Estimates for ideal, clean interfaces

Task: estimate the surrogate r²SCAN+rVV10 result for a Mo (100)/RbF (100) junction (remark: this method failed a lab check: work of separation).
Answer: work of separation 0.54 J/m²

Q: What does surrogate r²SCAN+rVV10 give for Pm-3m Sr3SnO(100) on Im-3m Mo(110)?
A: The work of separation is 2.11 J/m².

Task: estimate the surrogate r²SCAN+rVV10 result for Cu (001) deposited on HfC (110) (rock salt type) (remark: this method has passed no lab check, and failed one on pairs that react).
Answer: work of separation 3.58 J/m²

Q: What does surrogate r²SCAN+rVV10 give for Fm-3m LiBr(110) on C2/m Lu2Si2O7(110)?
A: The work of separation is 0.59 J/m².

Task: estimate the surrogate r²SCAN+rVV10 result for an Y4C5 (010)/Co2AlSi2 (11-20) junction.
Answer: work of separation 2.74 J/m²

Task: estimate the surrogate r²SCAN+rVV10 result for a Cu2SnTe3 (010)/V3Sn (110) junction.
Answer: work of separation 3.37 J/m²

Task: estimate the surrogate r²SCAN+rVV10 result for a Pt (100)/TiIr3 (110) junction.
Answer: work of separation 5.61 J/m²

Task: estimate the surrogate r²SCAN+rVV10 result for Au (111) deposited on TiAl-terminated Ti3AlN (111) (antiperovskite type) (remark: this method has passed no lab check, and failed one on pairs that react).
Answer: work of separation 3.32 J/m²